- Ru5LuC6 in C2/m, no. 12: ML-DFT-r2SCAN predicted bandgap 0.0 eV
- I4122 CdAs2(110) on I4/mmm Ba2ZnN2(001): ML-r2SCAN+rVV10 with HSE06 band edges valence-band edge of CdAs2 above that of Ba2ZnN2 -0.3 eV
- Au3Ca2Ge in Cmce, no. 64: ML-DFT-r2SCAN bulk modulus 75 GPa
- Ta2Ni8GeW2 in Cm, no. 8, (203) facet: ML-RPBE RPBE ΔE_ads(*H) -0.7 eV